Estimates for ideal, clean interfaces

| compound | method | remark | work of separation [J/m²] |
|---|---|---|---|
| R-3m Bi(0001) on Cmcm CrB(111) | surrogate r2SCAN+rVV10 | - | 1.2 |
| Ir(001) on TiO2(001) (anatase structure) | surrogate r2SCAN+rVV10 | this method failed a lab check: a work of adhesion's change between two substrates | 1.8 |
| P-6m2 TaN(10-10) on P4/mmm FePt(001) | surrogate r2SCAN+rVV10 | - | 3.4 |
| trigonal Ti3O(0001) on a tetragonal ZrSiSe(001) substrate | surrogate r2SCAN+rVV10 | - | 2.7 |
| Fm-3m Ni(110) on Pbcn W2C(101) | surrogate r2SCAN+rVV10 | - | 5 |
| cubic Cu3NbS4(100) on a rhombohedral NaYS2(10-14) substrate | surrogate r2SCAN+rVV10 | - | 0.9 |
| monoclinic Gd3BiO3(100) on an orthorhombic SrN6(011) substrate | surrogate r2SCAN+rVV10 | - | 0.9 |
| tetragonal SnO2(110) on an orthorhombic Sn2S3(001) substrate | surrogate r2SCAN+rVV10 | - | 0.5 |
| cubic InP(110) on a cubic MgRh2O4(110) substrate | surrogate r2SCAN+rVV10 | - | 2.5 |
| rhombohedral NiS(02-21) on a TiSi2(111) (Fddd) substrate | surrogate r2SCAN+rVV10 | - | 2.2 |
| P63/mmc Ti2GaC(0001) on Pm-3m YPd3(111) | surrogate r2SCAN+rVV10 | - | 3.8 |
| P63/mmc Mg(0001) on Fm-3m NaI(110) | surrogate r2SCAN+rVV10 | this method failed a lab check: work of separation | 0.2 |
| rutile-type ZnF2(100)/Ag(111) interface | surrogate r2SCAN+rVV10 | this method has passed no lab check, and failed one on pairs that react | 0.5 |
| fcc Ni(100) on a rhombohedral NiS(11-20) substrate | surrogate r2SCAN+rVV10 | - | 3.1 |
| Pnma SnSe(100) on F-43m ZnSe(110) | surrogate r2SCAN+rVV10 | - | 0.3 |
| I4/mcm Ta5Si3(101) on Fm-3m YH2(110) | surrogate r2SCAN+rVV10 | - | 2.6 |
| rutile-type IrO2(101)/Rh(001) interface | surrogate r2SCAN+rVV10 | this method has passed no lab check, and failed one on pairs that react | 3.4 |
| orthorhombic Hf3AlN(010) on a TiSi2(010) (Fddd) substrate | surrogate r2SCAN+rVV10 | - | 3.8 |
| fcc Cu(110) on a cubic KHgF3(110) substrate | surrogate r2SCAN+rVV10 | this method failed a lab check: work of separation | 2 |
| NiAl(110) on PtCoO2(11−20) (delafossite structure) | surrogate r2SCAN+rVV10 | this method has passed no lab check, and failed one on pairs that react | 2.8 |
| rhombohedral Ti5Al2C3(0001) on a cubic HfB12(111) substrate | surrogate r2SCAN+rVV10 | - | 8.4 |
| I-42d CuBSe2(101) on P-3m1 Cs2PtC2(10-10) | surrogate r2SCAN+rVV10 | - | 0.5 |
| cubic Co2MnSi(110) on a rhombohedral Sr2NBr(10-14) substrate | surrogate r2SCAN+rVV10 | this method failed a lab check: work of separation | 1.1 |
| cubic V3Sn(110) on a monoclinic Nb2Se(001) substrate | surrogate r2SCAN+rVV10 | - | 3 |